crystal; space group; functional; ρ(300 K) [μΩ-cm]
intermetallic CaNbAl; #62; ML-DFT (r2SCAN); 70
intermetallic TiCuGa; #190; ML-PBEsol + SOC; 100
palladium titanium telluride (PdTi2Te4); #186; ML-DFT-PBEsol; 128
thulium rhodium boride (TmRh3B2); #191; ML-DFT (r2SCAN); 31.7
intermetallic Ca4Cr3PdAu7; #191; ML-PBEsol + SOC; 37.4
LuRhGe2; Immm; ML-DFT (r2SCAN); 42.6
intermetallic Cu3Be; #86; ML-PBEsol + SOC; 6.3
zirconium scandium nitride (ZrSc2N3); #71; ML-DFT (r2SCAN); 11.4